Surrogate-model predictions for known or invented materials:

Calculations on orthorhombic BaCu9As7S7F15 (Pbcm, #57) with ML-r²SCAN yield an arithmetic mean of the phonon frequencies of 219 cm^-1. Calculations on MnAsSe4 (C2/m) with ML-r2SCAN+rVV10 yield an arithmetic mean of the phonon frequencies of 156 cm^-1. With ML-r²SCAN, we obtain for orthorhombic K3Rb7As3F19 (Cmc21, #36) an arithmetic mean of the phonon frequencies of 192 cm^-1. Calculations on monoclinic KGaH2Sb2O8 (C2/c, #15) with ML-r²SCAN yield an arithmetic mean of the phonon frequencies of 564 cm^-1. Calculations on YLu3In3BS12 (Cmc21) with ML-r²SCAN yield an arithmetic mean of the phonon frequencies of 216 cm^-1. With ML-r²SCAN, we obtain for CaMgCu5Au5 (P4/mmm) an arithmetic mean of the phonon frequencies of 127 cm^-1. With ML-r²SCAN, we obtain for monoclinic LiFeAsPO7 (C2, #5) an arithmetic mean of the phonon frequencies of 462 cm^-1. With ML-r²SCAN, we obtain for cubic HfRuInAl (F-43m, #216) an arithmetic mean of the phonon frequencies of 170 cm^-1. With ML-r²SCAN, we obtain for Mn3Al (P42/n) an arithmetic mean of the phonon frequencies of 204 cm^-1. Calculations on tetragonal SrS3 (strontium trisulfide) (P-421m, #113) with ML-r2SCAN+rVV10 yield an arithmetic mean of the phonon frequencies of 198 cm^-1. With ML-r2SCAN+rVV10, we obtain for monoclinic C6H6BrNO2 (P21/m, #11) an arithmetic mean of the phonon frequencies of 1086 cm^-1. With ML-r²SCAN, we obtain for hexagonal PrCd3P3 (P63/mmc, #194) an arithmetic mean of the phonon frequencies of 158 cm^-1. With ML-r²SCAN, we obtain for tetragonal ordered Sr0.5Ba0.5F2 (I41/a, #88) an arithmetic mean of the phonon frequencies of 195 cm^-1. Calculations on tetragonal K2Li2TiS4 (P42/mcm, #132) with ML-r²SCAN yield an arithmetic mean of the phonon frequencies of 219 cm^-1. With ML-r2SCAN+rVV10, we obtain for α-hafnium nitride bromide an arithmetic mean of the phonon frequencies of 274 cm^-1. Calculations on orthorhombic K3NiH5 (Cmcm, #63) with ML-r²SCAN yield an arithmetic mean of the phonon frequencies of 558 cm^-1. Calculations on trigonal Mg3Ir2Ga7 (P-3m1, #164) with ML-r²SCAN yield an arithmetic mean of the phonon frequencies of 157 cm^-1. Calculations on orthorhombic LaAlGe2 (Cmcm, #63) with ML-r²SCAN yield an arithmetic mean of the phonon frequencies of 158 cm^-1. Calculations on triclinic Sc2(SO3)3 (P-1, #2) with ML-r²SCAN yield an arithmetic mean of the phonon frequencies of 442 cm^-1. With ML-r2SCAN+rVV10, we obtain for monoclinic K2Sn2S5 (C2/c, #15) an arithmetic mean of the phonon frequencies of 180 cm^-1. With ML-r²SCAN, we obtain for Zr3Be2FeSi3 (R3m) an arithmetic mean of the phonon frequencies of 304 cm^-1. With ML-r²SCAN, we obtain for CaTl2F8 (I422) an arithmetic mean of the phonon frequencies of 237 cm^-1. With ML-r2SCAN+rVV10, we obtain for orthorhombic ReO3F (perrhenyl fluoride) (Immm, #71) an arithmetic mean of the phonon frequencies of 402 cm^-1. With ML-r2SCAN+U, we obtain for orthorhombic CuMgPt2O6 (Cmmm, #65) an arithmetic mean of the phonon frequencies of 398 cm^-1.